These calculated values have been blurred a little, so none is exact

monoclinic hafnium oxide, nearest-neighbor In_Hf–F_O pair; approximate hybrid DFT (HSE06); binding energy (positive if they attract) (Fermi level at mid-gap): 0.48 eV
gallium nitride, nearest-neighbor Li_Ga–B_Ga pair; approximate hybrid DFT (HSE06); binding energy (positive if they attract) (B_Ga(0) + Li_Ga(0) → B_Ga–Li_Ga(0)): 0.38 eV
monoclinic zirconia (P21/c, #14), nearest-neighbor Ti_Zr–C_O pair; approximate hybrid DFT (HSE06); binding energy (positive if they attract) (C_O(+2) + Ti_Zr(0) → C_O–Ti_Zr(+2)): 1.64 eV